Calculated results with some random noise added

## orthorhombic yttrium(III) fluoride (Pnma, orthorhombic), Oᵢ migration, q = 0
approximate DFT (r2SCAN) results
energy barrier for three-dimensional migration: 0.83 eV